Estimates, from a fitted model

Columns: ML-estimated bandgap [electronvolts]; ML-estimated volume per atom [Å³ per atom]; ML-estimated linear thermal expansion coefficient [10⁻⁶/K]; ML-estimated room-temperature thermal conductivity [W/(m K)]
Cl2Ge3S9Sr4 2.9, 26, 14.7, 1.0
Ca0.02Sr2.98Ga2N4 2.4, 16.0, 10.9, 2.7
CeSbSTeO 0.58, 24, 15.1, 0.68
Cs2AgBiBr5.85I0.15 2.2, 36, 25.3, 0.33
HgBr0.2I0.8 [I4/mmm] 2.3, 34, 57.4, 0.38
tin lead oxide Sn0.9Pb2.1O4 2.6, 16.5, 12.2, 1.7
KI0.97Br0.03O4 3.6, 17.3, 47.0, 1.7
TaCu3Te2Se2 1.8, 24, 11.3, 2.6